MnAlSn2As4 (space group Fmm2) | ML-r²SCAN | C13 34 GPa
CdInGeAs₃ (space group #29), Ge monovacancy (V_Ge), in the growth that favours it most | ML-r²SCAN+rVV10 with HSE06 band edges (remark: further charges may be stable) | defect formation energy ΔHD,q (q = +1, EF = EV) 1.9 eV